A machine-learned model estimated all of the following values to approximate the stated functional; they are not calculations or measurements. Some random noise has been added.

The predicted Eb (energy released on pairing) for neutral defects for a Br_O-V_O pair in tetragonal strontium titanium oxide, using ML-estimated HSE06 hybrid DFT, is about 0.1 eV.
ML-estimated HSE06 hybrid DFT E_b for neutral defects (energy cost of separating the pair) for a pair made of a tantalum-for-germanium substitution and the zirconium interstitial (Ta_Ge–Zr_i) in rutile GeO2 (P4_2/mnm, No. 136): -0.7 eV.
Note on a pair made of a chlorine interstitial defect and an arsenic substitutional on oxygen in ZrSiO4 (I41/amd, No. 141): Eb for neutral defects (positive means attraction) with ML-estimated HSE06 hybrid DFT is 3.02 eV.
In ML-estimated HSE06 hybrid DFT, the binding energy (positive if they attract) (between neutral defects) associated with interstitial Pd next to interstitial S in alpha-quartz GeO2 (P3121) is 4.47 eV.
